ML-r2SCAN and r2SCAN+rVV10 predicts that K3YAs2S8 [P1] has a static dielectric constant κ of 8.5.
ML-r2SCAN+U, with HSE06's ε∞ predicts that Ru2PbSrO6 [No. 15] has a static dielectric constant κ of 18.6.
ML-r2SCAN and r2SCAN+rVV10 gives SrBa2GeS5 [No. 62] a static dielectric constant κ of 11.7.
ML-r2SCANh predicts that CN [No. 61] has a static dielectric constant κ of 3.62.